ML-r²SCAN gives amorphous ZrO2 covered by crystalline Y3MgC4 (remark: a learned potential made the glass; this method failed a lab check) an effective work function of 3.6 eV.
ML-r²SCAN predicts that crystalline Ta3HfC4 on amorphous ZrO2 (remark: a learned potential made the glass; this method failed a lab check) has an effective work function of 3.8 eV.
ML-r²SCAN gives amorphous ZrO2 covered by crystalline Os3Ru, interfacial oxygen 7 nm⁻² (remark: a learned potential made the glass; this method failed a lab check) an effective work function of 5.5 eV.
ML-r²SCAN gives amorphous Al2O3 covered by PbLu (remark: a learned potential made the glass; this method failed a lab check) an effective work function of 3.4 eV.